crystal & space group & case & functional & remark & result \\
\hline
amorphous Al53Si27Hf20 oxynitride with 43% N & - & - & ML-r2SCAN+rVV10 & a learned potential made the glass & density 4.70 g/cc \\
KLa$_2$IOF$_{10}$ & Pnma & - & ML-r2SCAN+rVV10 & - & bulk modulus B$_0$ 53 GPa \\
Fm-3m NdSe(100) on P63mc CdS(10-10) & - & - & ML-r2SCAN+rVV10 & this method failed a lab check & separation work 0.89 J m-2 \\
Ca$_3$Ni$_9$Mo$_4$O$_{24}$ (10$\bar{1}$) surface & P2$_1$/c & from the bulk band edges & ML-r2SCAN meta-GGA & - & ionization potential (IP) 5.92 eV \\